Sc$_{12}$Ni$_{2}$GeRh$_{6}$ (Cm); ML-r2SCAN; v$_{l}$: 5.1 km/s